{"compound": "single-layer MoS2 covered by Pr0.8B0.2O1.5", "method": "ML-r2SCAN with hybrid band edges", "remark": "a learned potential made the glass; this method failed a lab check; 4f levels left out", "conduction band offset (insulator relative to the semiconductor) [eV]": 3.67}
{"compound": "single-layer WS2 covered by Hf0.6Be0.4O1.6", "method": "ML-r2SCAN with hybrid band edges", "remark": "a learned potential made the glass; this method failed a lab check", "conduction band offset (insulator relative to the semiconductor) [eV]": 2.30}
{"compound": "SiGe covered by Al0.8Tm0.2O1.5", "method": "ML-r2SCAN with hybrid band edges", "remark": "a learned potential made the glass; this method failed a lab check; 4f levels left out", "conduction band offset (insulator relative to the semiconductor) [eV]": 2.16}
{"compound": "amorphous Nb0.9Ta0.1O2.5 on 4H-SiC", "method": "ML-r2SCAN with hybrid band edges", "remark": "a learned potential made the glass; this method failed a lab check", "conduction band offset (insulator relative to the semiconductor) [eV]": -0.17}